Estimates, from a fitted model

For each compound: ML-estimated Debye temperature [K]; ML-estimated temperature of fusion [kelvin]; ML-estimated bulk modulus K [GPa]; ML-estimated modulus of rigidity [GPa]
ScPPd is 393 1837 140 71
BaMnRhS6 is 263 1160 48 24
Hf0.1Ta0.9 is 246 2993 180 67
YNb5O12 is 520 1932 170 76
NBr3 is 121 249 8.0 5.0
Co2Cu8GeSe8 is 247 1097 69 28
Y1.55Ru0.45 is 227 1306 56 26
Hf0.95Zr0.05N0.97 is 438 3556 260 170